the YScO3–Ag0.5K0.5NbO3 heterointerface, coherently strained to (001)-oriented PbTiO3 was studied in an ML model of a dielectric-dependent hybrid+SOC (remark: this method failed a lab check), where its hole barrier from the first layer into the second equals -0.48 eV.